Estimated by a model fitted to DFT

## hexagonal Ti(10-10) grown on cubic BP(100)
ML-r2SCAN+rVV10 results
remark: this method failed a lab check: work of separation
work of separation: 4.98 J/m²

## cubic K2PdCl6(111) grown on trigonal TiS2(0001)
ML-r2SCAN+rVV10 results
work of separation: 0.25 J/m²

## tetragonal TiAl(001) grown on hexagonal Cr2AlC(0001)
ML-r2SCAN+rVV10 results
work of separation: 5.37 J/m²

## cubic ZnSe(110) grown on rhombohedral CuAlO2(01-12)
ML-r2SCAN+rVV10 results
work of separation: 0.4 J/m²

## ferroelectric orthorhombic HfO2(210) grown on orthorhombic CdP2(110)
ML-r2SCAN+rVV10 results
work of separation: 1.03 J/m²

## tetragonal YSi2(001) grown on orthorhombic Ir2Si(001)
ML-r2SCAN+rVV10 results
work of separation: 4.12 J/m²

## bct In(001) grown on orthorhombic YGe3(010)
ML-r2SCAN+rVV10 results
work of separation: 1.63 J/m²

## face-centered cubic Pd(111) grown on orthorhombic ThS2(100)
ML-r2SCAN+rVV10 results
remark: this method failed a lab check: work of separation
work of separation: 1.98 J/m²

## Pm-3m TmTl(110) on P63mc GaN(10-10)
ML-r2SCAN+rVV10 results
remark: this method failed a lab check: work of separation
work of separation: 2.45 J/m²

## cubic GaSb(111)B grown on cubic GeTe(111)
ML-r2SCAN+rVV10 results
work of separation: 0.82 J/m²

## Pb(001) deposited on Ni2Si(101) (Co2Si type)
ML-r2SCAN+rVV10 results
remark: this method has passed no lab check, and failed one on pairs that react
work of separation: 1.75 J/m²

## tetragonal CuAu(101) grown on orthorhombic Ta5B6(010)
ML-r2SCAN+rVV10 results
work of separation: 3.73 J/m²

## tetragonal Fe2B(001) grown on hexagonal LaGa2(0001)
ML-r2SCAN+rVV10 results
work of separation: 3.22 J/m²

## tetragonal Ba4As2O(110) grown on hexagonal SrCuAs(11-20)
ML-r2SCAN+rVV10 results
work of separation: 0.83 J/m²

## body-centered cubic Nb(100) grown on CrSi2-type NbGe2(10-10)
ML-r2SCAN+rVV10 results
work of separation: 4.13 J/m²

## cubic ScN(100) grown on cubic SrS(100)
ML-r2SCAN+rVV10 results
work of separation: 0.47 J/m²

## tetragonal PrOCl(001) grown on tetragonal Cu2CdGeSe4(001)
ML-r2SCAN+rVV10 results
work of separation: 0.41 J/m²

## β-MoTe2(001) grown on CuAu-I-type MnPt(110)
ML-r2SCAN+rVV10 results
work of separation: 1.3 J/m²

## Fe(110) deposited on WB(112) (α-MoB type)
ML-r2SCAN+rVV10 results
remark: this method has passed no lab check, and failed one on pairs that react
work of separation: 4.59 J/m²

## hexagonal YSi2(10-10) grown on tetragonal Sr2Nb5O9(001)
ML-r2SCAN+rVV10 results
work of separation: 1.39 J/m²

## monoclinic CuAl(11-2) grown on rhombohedral KDyS2(10-14)
ML-r2SCAN+rVV10 results
remark: this method failed a lab check: work of separation
work of separation: 1 J/m²

## hexagonal Pt2Si3(0001) grown on rhombohedral NiS(02-21)
ML-r2SCAN+rVV10 results
work of separation: 1.73 J/m²

## tetragonal Nb3B2(100) grown on NaCl-type NdTe(100)
ML-r2SCAN+rVV10 results
work of separation: 2.27 J/m²

## tetragonal PdHg(101) grown on hexagonal MoC(10-10)
ML-r2SCAN+rVV10 results
work of separation: 2.59 J/m²

## P6222 NbSi2(0001) on P6/mmm ZrB2(10-11)
ML-r2SCAN+rVV10 results
work of separation: 3.52 J/m²

## P63/mmc Ti2AlC(0001) on Fm-3m PbTe(110)
ML-r2SCAN+rVV10 results
remark: this method failed a lab check: work of separation
work of separation: 2.07 J/m²

## tetragonal FeNi(101) grown on orthorhombic NiSi(011)
ML-r2SCAN+rVV10 results
work of separation: 3.51 J/m²

## tetragonal NbP(101) grown on L12 ThRh3(100)
ML-r2SCAN+rVV10 results
work of separation: 5.02 J/m²

## cubic LaPb3(111) grown on tetragonal Ba2PbO4(112)
ML-r2SCAN+rVV10 results
remark: this method failed a lab check: work of separation
work of separation: 1.94 J/m²

## Pm-3m LaPd3(111) on P4/mmm MnAl(001)
ML-r2SCAN+rVV10 results
work of separation: 2.83 J/m²

## hexagonal Ti2AlC(0001) grown on orthorhombic Ag2GeO3(010)
ML-r2SCAN+rVV10 results
remark: this method failed a lab check: work of separation
work of separation: 5.24 J/m²

## tetragonal TiAl(110) grown on orthorhombic FeP2(101)
ML-r2SCAN+rVV10 results
remark: this method failed a lab check: work of separation
work of separation: 3.97 J/m²